Neural-network predictions for possibly hypothetical materials (not first-principles results).

ML-RPBE predicts that Ca4Au5Si3(20-1) surface (Cm, no. 8) has an adsorption energy of H by RPBE of -0.23 eV.
ML-BEEF-vdW, on RPBE's structures gives La4IrIn(331) surface (F-43m, no. 216) an adsorption energy of CO by BEEF-vdW of -2.22 eV.
ML-RPBE predicts that Fe2CoGaAs(10-11) surface (P-6m2, no. 187) has an adsorption energy of CH3 by RPBE of 0.67 eV.
ML-RPBE predicts that Mn2Al3Ga6Rh4(001) surface (I4mm, no. 107) has an adsorption energy of H by RPBE of -0.26 eV.